Crystal & Space group & Theory & Remark & Result \\
\hline
LaRh4Si2 & Pnma & ML-PBEsol & - & electrical resistivity at 300 K 76 μΩ-cm \\
amorphous Fe0.74B0.14Sr0.12 & - & ML-r2SCAN & a learned potential made the glass & material density 6.20 g/cm^3 \\